## orthorhombic copper niobium oxide (Cu<sub>9</sub>Nb<sub>16</sub>O<sub>48</sub>) (Fmmm)
ML-DFT (r2SCAN) results
shear modulus: 90 GPa

## tetragonal Cu7 Ge22 Ni9 Sr7 Y7 (I-4)
ML-DFT (r2SCAN) results
shear modulus: 47.7 GPa

## monoclinic Fe<sub>2</sub>Co<sub>3</sub>Ag intermetallic (Pm)
ML-DFT (r2SCAN) results
shear modulus: 68 GPa

## GeTeSe (P21/m)
ML-r²SCAN+rVV10 results
shear modulus: 15.4 GPa

## trigonal rhenium ruthenium tungsten oxide (ReRu<sub>6</sub>W<sub>2</sub>O<sub>18</sub>) (P321)
ML-r²SCAN+U results
shear modulus: 111 GPa

## Ba4N2ICl (Cc)
ML-r²SCAN+rVV10 results
shear modulus: 15.6 GPa

## orthorhombic As2 Ba1 O5 Pt1 (Pnma)
ML-r²SCAN+U results
shear modulus: 18.3 GPa

## tetragonal Al2 C1 I5 La4 (I4/mmm)
ML-r²SCAN+rVV10 results
shear modulus: 17.9 GPa

## Pm2MgS4 (Fd-3m)
ML-r²SCAN+rVV10 results
shear modulus: 23.2 GPa

## triclinic C1 N2 O4 Pr2 Si1 (P-1)
ML-DFT (r2SCAN) results
shear modulus: 43.9 GPa

## ZrRhIrSn (I-4m2)
ML-DFT (r2SCAN) results
shear modulus: 76 GPa

## Fr2Ti6Co4H6C3 (P31m)
ML-DFT-PBEsol results
shear modulus: 39.2 GPa